| Crystal | Symmetry | Case | Functional | Remark | Result |
|---|---|---|---|---|---|
| UInSe2 | C2/m | (100) surface | ML-r2SCAN+rVV10 | - | work function 4.01 eV |
| GaSb₀.₇₅As₀.₂₅/Ga₀.₄₃₇₅Al₀.₅₆₂₅Sb, coherently strained to (001)-oriented In₀.₆₂₅Ga₀.₃₇₅Sb | - | - | ML-HSE06 + SOC | this method failed a lab check | hole barrier from the first layer into the second 0.28 eV |
| CuSe₂(101) deposited on ZnSe(100) | - | - | ML-r2SCAN+rVV10 with HSE06 band edges | this method failed a lab check | electron barrier 1.84 eV |
| P4H22C18Se17O6 | R-3 | - | ML-r2SCAN+rVV10 | - | mean electron mass 3.0 m_e |
| C₁₂H₉BrN₂O | P1̄ | vacancy on the O sublattice (V_O) | ML-DD-RSH-CAM | further charges may be stable | transition level above valence band (0/-1) 3.91 eV |
| film of Mo₂S₃ on diamond(001) | - | - | ML-r2SCAN with HSE06 band edges | this method failed a lab check | electron barrier 3.91 eV |
| Ir3BBi2 | Cmc21 | - | ML-r2SCAN | - | plasma frequency 2.44 eV |
| melt-quenched amorphous Nb₁₇.₅₁Ta₈.₀₁Al₃.₅₆Si₀.₅₉O₇₀.₃₃ | - | - | ML-r2SCAN with HSE06's shift | a learned potential made the glass; this method failed a lab check | predicted Tauc gap 4.29 eV |
| Ba4LaGa4Cu | P42/nmc | - | ML-r2SCAN | - | energy of formation -0.37 eV/atom |
| Pt(100) deposited on Ca₂Si(001) | - | - | ML-r2SCAN+rVV10 with HSE06 band edges | this method failed a lab check | electron barrier 0.61 eV |
| (210) CuGaGeSiP₄ surface | I4̄ | - | ML-r2SCAN+rVV10 | - | surface energy 1.19 J/m2 |
| ordered Zn₀.₇₅Mg₀.₂₅Te | P6̄2m | temperature: 300 | ML-r2SCAN | - | mean lattice thermal conductivity with one isotope of each element at 300 K by the Boltzmann equation in r2SCAN 9.8 W/(m K) |
| a-YCo (atomic ratio Y:Co = 64:36) | - | - | ML-r2SCAN | a learned potential made the glass | density 5.28 g/cm³ |
| SnSe2 | I4/mcm | (213) surface | ML-r2SCAN+rVV10 | - | surface energy 0.30 J/m2 |
| KLiCeO3 | P21/m | - | ML-r2SCAN | - | energy of formation -2.72 eV/atom |
| TiC on amorphous ZrO2 | - | - | ML-r2SCAN | a learned potential made the glass | unrelaxed work of separation 1.96 J/m² |
| Sn3TiN4 | Cmmm | neutral N vacancy, N-rich | ML-r2SCAN | - | defect formation energy 0.28 eV |
| LaBi2TaO7 | Imma | N on O's site | ML-HSE06 | further charges may be stable | transition level above valence band (0/-1) 0.62 eV |
| Ce6CrSi2S14 | P1 | - | ML-r2SCAN | - | predicted band gap 0.36 eV |
| LaAg₇Ga₅ | Imm2 | - | ML-PBEsol | - | energy of formation -0.19 eV/atom |
| Cu₂MnSnS₄ | I4̄2m | - | ML-r2SCAN | - | electronic permittivity by r2SCAN 8.9 |
| ZnS₀.₀₆₂₅Se₀.₈₁₂₅Te₀.₁₂₅/AlSb₀.₀₆₂₅As₀.₉₃₇₅, coherently strained to (001)-oriented GaAs | - | - | ML-HSE06 + SOC | this method failed a lab check | hole barrier from the first layer into the second -0.38 eV |
| amorphous Ge42As10Te48 | - | - | ML-r2SCAN+rVV10 | a learned potential made the glass | formation energy 0.07 eV/atom |
| Sc₂S₃ | C2/m | vacancy on the S sublattice (V_S) | ML-DD-RSH-CAM | further charges may be stable | transition level above valence band (+1/0) 2.25 eV |
| (213̄1) Sc₃FeO₆ surface | R3̄ | - | ML-r2SCAN | - | ionization energy 5.11 eV |
| Si₃P₄ | P4̄3m | Ge on the P site (Ge_P) | ML-r2SCAN with HSE06 band edges | further charges may be stable | transition level above valence band (+1/0) 0.40 eV |
| La₈BeGa₈Co₇ | P3m1 | - | ML-r2SCAN | - | bulk modulus 63 GPa |
| (101) SiGeBi₃PtO₁₁ surface | Imm2 | - | ML-r2SCAN | - | surface energy 0.77 J/m2 |
| C8H6F2LiN2O5 | P-1 | - | ML-HSE06 | - | predicted band gap 4.16 eV |
| Tc/a-ZrO₂ | - | - | ML-r2SCAN | a learned potential made the glass; this method failed a lab check | effective work function 4.23 eV |
| Ga₀.₅In₀.₅P/Ga₀.₇₅In₀.₂₅As, coherently strained to (001)-oriented GaAs | - | - | ML-HSE06 + SOC | this method failed a lab check | electron barrier from the first layer into the second -0.42 eV |
| FeAl₂Ru₃ | Cmmm | - | ML-HSE06 | - | predicted band gap 0.00 eV |